Crystal & Symmetry & Method & vt [km s⁻¹] \\
\hline
As2La6Te3Zn & #12 & ML-r2SCAN+rVV10 & 2.22 \\